Machine-learning estimates, not calculations

Compound	Method	Remark	Result
P4/mbm Hf3Si2(111) on Cmc21 MoP2(010)	ML-predicted r²SCAN+rVV10	-	work per unit area to separate the interface into two free surfaces 3.52 J/m²
I41md NbAs(101) on Pnma TcP3(100)	ML-predicted r²SCAN+rVV10	this method failed a lab check: work of separation	work per unit area to separate the interface into two free surfaces 2.24 J/m²
Re(0001) on TaC(110) (rock salt structure)	ML-predicted r²SCAN+rVV10	this method has passed no lab check, and failed one on pairs that react	reversible work per unit area to separate the interface into two free surfaces 5.58 J/m²
Fm-3m NbN(100) on I-42m Cu2CdSiTe4(103)	ML-predicted r²SCAN+rVV10	this method failed a lab check: work of separation	work per unit area to separate the interface into two free surfaces 1.02 J/m²
titanium ditelluride (0001) [P3̄m1]/calcium orthostannate (010) [Pbam] junction	ML-predicted r²SCAN+rVV10	this method failed a lab check: work of separation	work per unit area to separate the interface into two free surfaces 0.46 J/m²
MgB₉N(0001) [R3̄m]/chromia(011̄2) [R3̄c] junction	ML-predicted r²SCAN+rVV10	-	work per unit area to separate the interface into two free surfaces 2.19 J/m²
Pnma Ni2Si(001) on Pm-3m TbHg(100)	ML-predicted r²SCAN+rVV10	-	work per unit area to separate the interface into two free surfaces 3.7 J/m²
cobalt(0001) [P6₃/mmc]/SrHg(111) [Pm3̄m] junction	ML-predicted r²SCAN+rVV10	-	work per unit area to separate the interface into two free surfaces 2.13 J/m²
tin dioxide (110) (rutile type)–lithium(110) interface	ML-predicted r²SCAN+rVV10	this method failed a lab check: a work of adhesion's change between two substrates	reversible work per unit area to separate the interface into two free surfaces 2.66 J/m²
Fd-3m ZrW2(100) on C2/m Hf2Te(001)	ML-predicted r²SCAN+rVV10	-	work per unit area to separate the interface into two free surfaces 2.54 J/m²
P21/c Pt5Se4(001) on Pm-3m ErMg(110)	ML-predicted r²SCAN+rVV10	-	work per unit area to separate the interface into two free surfaces 3.1 J/m²
ScRh₃(100) [Pm3̄m]/germanium selenide (100) [Pnma] junction	ML-predicted r²SCAN+rVV10	this method failed a lab check: work of separation	work per unit area to separate the interface into two free surfaces 2.42 J/m²
Pt₃Si(110) [C2/m]/Na₄OI₂(001) [I4/mmm] junction	ML-predicted r²SCAN+rVV10	this method failed a lab check: work of separation	work per unit area to separate the interface into two free surfaces 0.6 J/m²
P4/mmm CuAu(001) on R3m InSe(0001)	ML-predicted r²SCAN+rVV10	this method failed a lab check: work of separation	work per unit area to separate the interface into two free surfaces 0.99 J/m²
P-62m CaAgAs(10-10) on P-421m BaS3(100)	ML-predicted r²SCAN+rVV10	-	work per unit area to separate the interface into two free surfaces 1.49 J/m²
silicon ditelluride (011̄1) [P3̄m1]/NiMnSb(100) [F4̄3m] junction	ML-predicted r²SCAN+rVV10	-	work per unit area to separate the interface into two free surfaces 1.9 J/m²
Zr-terminated zirconium tin carbide (0001) (211 MAX type)–silver(001) interface	ML-predicted r²SCAN+rVV10	this method has passed no lab check, and failed one on pairs that react	reversible work per unit area to separate the interface into two free surfaces 3.14 J/m²
P6/mmm SrPd5(10-10) on P63/mmc Pr(0001)	ML-predicted r²SCAN+rVV10	-	work per unit area to separate the interface into two free surfaces 3.74 J/m²
titanium(101̄1) [P6₃/mmc]/magnesium oxide (100) [Fm3̄m] junction	ML-predicted r²SCAN+rVV10	this method failed a lab check: work of separation	work per unit area to separate the interface into two free surfaces 1.59 J/m²
Fm-3m Co(100) on P4mm BaTiO3(100)	ML-predicted r²SCAN+rVV10	this method failed a lab check: work of separation	work per unit area to separate the interface into two free surfaces 2.05 J/m²
titanium nitride (100) [Fm3̄m]/NdMg₂(100) [Fd3̄m] junction	ML-predicted r²SCAN+rVV10	-	work per unit area to separate the interface into two free surfaces 1.69 J/m²
P4/mmm MnGa(001) on I4/m Zr5Te4(110)	ML-predicted r²SCAN+rVV10	-	work per unit area to separate the interface into two free surfaces 1.74 J/m²
gallium(001) [Cmce]/tantalum digermanide (0001) [P6₂22] junction	ML-predicted r²SCAN+rVV10	-	work per unit area to separate the interface into two free surfaces 2.05 J/m²
Pm-3m YMg(100) on Pnma ZrPtGe(001)	ML-predicted r²SCAN+rVV10	-	work per unit area to separate the interface into two free surfaces 3.95 J/m²
P-3m1 BaMg2Sb2(10-11) on P-3m1 Er2O2Se(01-11)	ML-predicted r²SCAN+rVV10	-	work per unit area to separate the interface into two free surfaces 0.66 J/m²
cobalt(0001) [P6₃/mmc]/lithium(111) [Im3̄m] junction	ML-predicted r²SCAN+rVV10	-	work per unit area to separate the interface into two free surfaces 2.09 J/m²
tungsten diboride (0001) [P6₃/mmc]/strontium fluoride (111) [Fm3̄m] junction	ML-predicted r²SCAN+rVV10	this method failed a lab check: work of separation	work per unit area to separate the interface into two free surfaces 0.72 J/m²
ruthenium dioxide (100) [P4₂/mnm]/BaMoO₃(100) [Pm3̄m] junction	ML-predicted r²SCAN+rVV10	-	work per unit area to separate the interface into two free surfaces 1.99 J/m²
antimony(011̄5) [R3̄m]/ditungsten carbide (010) [Pbcn] junction	ML-predicted r²SCAN+rVV10	-	work per unit area to separate the interface into two free surfaces 2.53 J/m²
HoRh(100) [Pm3̄m]/calcium hydride (100) [Pnma] junction	ML-predicted r²SCAN+rVV10	this method failed a lab check: work of separation	work per unit area to separate the interface into two free surfaces 2.2 J/m²
Pm-3m YZn(111) on P63/mmc WSe2(0001)	ML-predicted r²SCAN+rVV10	this method failed a lab check: work of separation	work per unit area to separate the interface into two free surfaces 1.05 J/m²
lanthanum fluorosulfide (001) [P4/nmm]/calcium selenide (100) [Fm3̄m] junction	ML-predicted r²SCAN+rVV10	-	work per unit area to separate the interface into two free surfaces 1.25 J/m²